tetragonal Ni₃Pt₁₂Zn [P4/mmm, No. 123] was studied in ML-r2SCAN, where its estimated band gap equals 0.00 eV.
Within ML-r2SCAN, monoclinic Zn₆Ga₂Pt₄Au₇ [C2/m, No. 12] is found to have an estimated band gap of 0.00 eV.